Surrogate-model predictions

crystal, symmetry, case, theory, remark, result
bixbyite In2O3, -, 1NN complex of a single Sr atom replacing In with the Ga_In substitutional defect, ML-predicted HSE06, -, binding energy (positive if they attract) (Ga_In(0) + Sr_In(0) → Ga_In–Sr_In(0)) 0.5 eV
alpha-Al2O3, R-3c, Cu at an interstitial site paired with Ge at a site normally held by Al at nearest-neighbour distance, ML-HSE06, -, binding energy for Ge_Al(-1) + Cu_i(-1) → Ge_Al–Cu_i(-2) 1.55 eV
diamond, -, As on C's site next to Pt on C's site, ML-predicted HSE06, shallow levels aren't counted, depth of the +2/+1 level below the CBM 5.18 eV
"hafnon, HfSiO4", -, single S atom replacing O directly beside a single Cu atom replacing Si, ML-HSE06, -, complex binding energy for total charge -3 0.88 eV
bixbyite Y2O3, -, Se on O's site next to interstitial N, estimated HSE06, shallow levels aren't counted, ε(+2/+1) − E_V 1.73 eV
wurtzite ZnO, P63mc, one Se atom in place of a host O atom in the first coordination shell of Mo on the Zn sublattice, estimated HSE06, -, binding energy (positive if they attract) (between neutral defects) 0.21 eV
hexagonal GeO2, -, Ga substituting for Ge paired with substitutional P on the Ge sublattice, surrogate HSE06, shallow levels aren't counted, +1/0 charge-state transition energy above the VBM 0.72 eV
anatase TiO2, -, Mg-on-Ti substitution and a single In atom replacing Ti on neighbouring sites, surrogate HSE06, -, association energy for In_Ti(-1) + Mg_Ti(-2) → In_Ti–Mg_Ti(-3) -0.2 eV